Surrogate-model predictions

ML-estimated r2SCAN+rVV10 run on Pm-3m YbHg(100) on P63mc CdS(10-10) (remark: this method failed a lab check: work of separation) finished: interface separation energy = 1.61 J/m2
ML-estimated r2SCAN+rVV10 run on orthorhombic HfSi(210)/orthorhombic PtO₂(010) interface (remark: this method failed a lab check: work of separation) finished: interface separation energy = 3.81 J/m2
ML-estimated r2SCAN+rVV10 run on bcc K(110)/fcc Au(100) interface finished: interface separation energy = 1.34 J/m2
ML-estimated r2SCAN+rVV10 run on tetragonal WSi₂(001)/tetragonal InGaSb₂(001) [zincblende (100)] interface (remark: this method failed a lab check: work of separation) finished: interface separation energy = 1.59 J/m2
ML-estimated r2SCAN+rVV10 run on orthorhombic Na₂PtO₂(011)/orthorhombic CuSbS₂(001) interface finished: interface separation energy = 0.64 J/m2
ML-estimated r2SCAN+rVV10 run on β-Mo₂N(101)/orthorhombic YGe(010) interface finished: interface separation energy = 3.27 J/m2
ML-estimated r2SCAN+rVV10 run on Fm-3m Pt(111) on R-3 MgPdF6(01-12) (remark: this method failed a lab check: work of separation) finished: interface separation energy = 1.02 J/m2
ML-estimated r2SCAN+rVV10 run on Ta(110)/TiO₂(001) (brookite type) (remark: this method failed a lab check: a work of adhesion's change between two substrates) finished: work of interfacial separation per unit area = 2.64 J/m2
ML-estimated r2SCAN+rVV10 run on P213 PtAl(111) on Fd-3m Ge(111) (remark: this method failed a lab check: work of separation) finished: interface separation energy = 2.83 J/m2
ML-estimated r2SCAN+rVV10 run on P4/mmm FePt(101) on R-3m KErS2(0001) (remark: this method failed a lab check: work of separation) finished: interface separation energy = 0.41 J/m2
ML-estimated r2SCAN+rVV10 run on orthorhombic ScGe₂(021)/hexagonal BaAgSb(0001) interface (remark: this method failed a lab check: work of separation) finished: interface separation energy = 0.78 J/m2
ML-estimated r2SCAN+rVV10 run on tetragonal MnIr(110)/cubic Fe₃O₄(100) interface finished: interface separation energy = 2.77 J/m2
ML-estimated r2SCAN+rVV10 run on cubic DyH₂(111)/tetragonal Ca₂ZnN₂(110) interface (remark: this method failed a lab check: work of separation) finished: interface separation energy = 1.11 J/m2
ML-estimated r2SCAN+rVV10 run on orthorhombic BaI₂(001)/orthorhombic PtF₄(010) interface finished: interface separation energy = 1.05 J/m2
ML-estimated r2SCAN+rVV10 run on R-3m TlErS2(0001) on Pnma YCuS2(001) finished: interface separation energy = 0.48 J/m2
ML-estimated r2SCAN+rVV10 run on hexagonal AlN(10-10)/tetragonal SrS₂(100) interface finished: interface separation energy = 0.94 J/m2
ML-estimated r2SCAN+rVV10 run on fcc Ag(100)/rhombohedral RbTbSe₂(11-20) interface (remark: this method failed a lab check: work of separation) finished: interface separation energy = 0.85 J/m2
ML-estimated r2SCAN+rVV10 run on Heusler Co₂MnGe(110)/hexagonal Ti(0001) interface finished: interface separation energy = 4.93 J/m2
ML-estimated r2SCAN+rVV10 run on hexagonal Re(0001)/monoclinic SrGa₄O₇(100) interface (remark: this method failed a lab check: work of separation) finished: interface separation energy = 2.6 J/m2
ML-estimated r2SCAN+rVV10 run on fcc Pt(111)/cubic CuBr(110) interface (remark: this method failed a lab check: work of separation) finished: interface separation energy = 1.22 J/m2
ML-estimated r2SCAN+rVV10 run on orthorhombic ZrGe₂(010)/tetragonal Zr₃Si(100) interface finished: interface separation energy = 3.69 J/m2
ML-estimated r2SCAN+rVV10 run on fcc Pd(100)/rock-salt LiF(100) interface (remark: this method failed a lab check: work of separation) finished: interface separation energy = 0.54 J/m2
ML-estimated r2SCAN+rVV10 run on tetragonal Sn(100)/hexagonal MgB₂(10-11) interface finished: interface separation energy = 1.41 J/m2
ML-estimated r2SCAN+rVV10 run on cubic Cu₃Au(111)/cubic NbC(100) interface finished: interface separation energy = 2.11 J/m2